Surrogate-model predictions

* NaCl (110) [Fm3̄m]/Sr₃SiO (001) [Pnma]: ML-r2SCAN+rVV10 work per unit area to separate the interface into two free surfaces 0.56 J/m^2
* ZrB₁₂ (110) [Fm3̄m]/LiO (112̄0) [P6₃/mmc]: ML-r2SCAN+rVV10 (remark: this method failed a lab check: work of separation) work per unit area to separate the interface into two free surfaces 4.29 J/m^2